Q: What does ML-r2SCAN give for monoclinic AsNSc4 [No. 15]?
A: The formation enthalpy is -1.2 eV/atom.

Task: estimate the ML-r2SCAN result for monoclinic AgBeLaS3 [No. 11] (300 K).
Answer: isotopically pure lattice thermal conductivity 1.2 W/mK

Task: estimate the ML-r2SCAN result for amorphous Si0.55Ga0.45O1.269N0.337 (remark: a learned potential made the glass).
Answer: estimated band gap Eg including band-tail states 3.1 eV

Q: What does ML-r2SCAN+rVV10 give for Ba43Ga18As39 glass (remark: a learned potential made the glass)?
A: The per-atom formation energy is -0.9 eV/atom.

Q: What does ML-HSE06 give for orthorhombic CsLaSe4Si [No. 62]?
A: The ε∞ is 4.8.

Q: What does ML-HSE06 + spin-orbit coupling give for In0.1875Ga0.8125As0.875P0.125/ZnSe on GaAs(001) (remark: this method failed a lab check)?
A: The VBM of In0.1875Ga0.8125As0.875P0.125 relative to ZnSe is 0.9 eV.

Task: estimate the ML-r2SCAN result for a (0 1 0)-oriented orthorhombic In5Sc6Sr2Zn5 surface [No. 65].
Answer: work function 2.5 eV

Q: What does ML-r2SCAN+rVV10 give for B-ended W2B(001) (CuAl2 type) with an Au(111) overlayer (remark: this method failed a lab check)?
A: The work of separation is 2.6 J/m².